About these data: all values are estimated by a machine-learned model of the named method and are neither calculated nor measured. Some random noise has been added.

Our ML-estimated HSE estimate of the binding energy (positive if they attract) (between neutral defects) for the Cu_i–Na_Ge complex in quartz-type GeO2 is 6.1 eV.
The ML-estimated HSE data give the binding energy E_b (neutral pair from neutral constituents, positive = bound) for Fe on Al's site next to interstitial Fe in wurtzite AlN (P63mc) as 1.1 eV.
The ML-estimated HSE value of the binding energy of the complex (positive if bound) for neutral defects for a pair made of substitutional O on the N site and substitutional Au on the Ga site in alpha-GaN is 3.3 eV.
Next is the Te–Na complex (Te_C–Na_i) in 4H-CSi, where ML-estimated HSE puts the binding energy (positive = bound) for neutral defects at 0.3 eV.
Within ML-estimated HSE, the binding energy (neutral defects, energy released on pairing) for interstitial Ag next to interstitial Co in C (Fd-3m) comes to 3.7 eV.
Going by ML-estimated HSE, the Eb for neutral defects (energy released on pairing) for Mg on Ga's site next to Ru on Ga's site in zinc-blende GaP (F-43m) should be 0.3 eV.
Note that the ML-estimated HSE association energy (neutral pair from neutral constituents, energy released on pairing) for the (Nb_{Mg} + Se_{O}) complex in rock-salt MgO is 0.5 eV.
For reference, the ML-estimated HSE binding energy (positive if they attract) (between neutral defects) for a defect pair of a vacancy on the Te sublattice and vanadium in an interstitial position in zinc-blende cadmium(II) telluride (F-43m) is 1.85 eV.
The E$_{bind}$ (neutral pair from neutral constituents, > 0 is attractive) for the complex formed by a chlorine dopant on a selenium site and oxygen at an interstitial site in ZnSe, according to ML-estimated HSE, is 2.4 eV.
Method: ML-estimated HSE; property: binding energy of the complex (neutral pair from neutral constituents, positive if bound); structure: Cr replacing Cu next to the Ag interstitial in Cu2O (Pn-3m); value: 1.5 eV.
Property: binding energy E$_b$ (neutral pair from neutral constituents, energy cost of separating the pair); system: Ga on Be's site next to Pt on Be's site in wurtzite BeO (P63mc); ML-estimated HSE value: about 1.83 eV.
Going by ML-estimated HSE, the pair binding energy (positive if bound) for neutral defects for the Na_In–Mo_i pair in CuAu-type InGaAs2 (compositionally ordered alloy) should be about 2.1 eV.
The ML-estimated HSE number for the pair binding energy for neutral defects (isolated defects minus complex) of the Ru_i–V_F pair in fluorite CaF2 is about 1.59 eV.
